Provenance: each value below was estimated by a machine-learned model emulating the named method, and none was calculated or measured. Some random noise has been added.

At the ML-estimated DFT-HSE06 level, the association energy for neutral pair from neutral constituents (energy cost of separating the pair) for the Pd–Y complex (Pd_Si–Y_Si) in zinc-blende SiGe (alloy with ordered site occupancy) is 0.93 eV.
The ML-estimated DFT-HSE06 functional places the interstitial detachment energy (cost of moving the added interstitial far from the cluster, all species neutral) for the defect in diamond-cubic germanium (Fd-3m, cubic) made by adding an extra Cl atom between lattice sites to the Mg4V complex at about 5.89 eV.
For a single Mn interstitial held at a vacancy whose nearest neighbours include three Al in α-Ge, we find the ML-estimated DFT-HSE06 capture energy (drop in energy on adding one neutral interstitial to the neutral cluster) to be 2.8 eV.
For a system consisting of the defect in diamond cubic Si (Fd-3m) made by adding F at an interstitial site to a dopant-vacancy complex of composition Sn2V (remark: all defects neutral), the ML-estimated DFT-HSE06 binding energy of the added interstitial is about 2.33 eV.
As for a cluster of four Sb substituted next to a vacancy in diamond cubic silicon (Fd-3m) after capturing Ag at an interstitial site, the interstitial detachment energy (cost of moving the added interstitial far from the cluster, all species neutral) with ML-estimated DFT-HSE06 comes out at 2.1 eV.
For a system consisting of interstitial Co held at a vacancy decorated with two Si on adjacent substitutional sites in α-germanium, the ML-estimated DFT-HSE06 attachment energy (one extra neutral interstitial joining a neutral cluster, positive if bound) is 3.7 eV.
We consider a complex of Ga substituting for Si and interstitial Sc in zinc-blende SiGe (alloy in an ordered configuration), for which the ML-estimated DFT-HSE06 binding energy (positive if they attract) (between neutral defects) is 1.44 eV.
For reference, the ML-estimated DFT-HSE06 binding energy (positive if they attract) (between neutral defects) for F on Si's site next to Ru on Si's site in diamond cubic Si (Fd-3m) is 2.30 eV.
In this work, the interstitial detachment energy (cost of moving the added interstitial far from the cluster, all species neutral) for a dopant-vacancy complex of composition B4V in diamond-cubic Ge (Fd3̄m, cubic) with the Mn_i defect attached at the ML-estimated DFT-HSE06 level is about 3.50 eV.
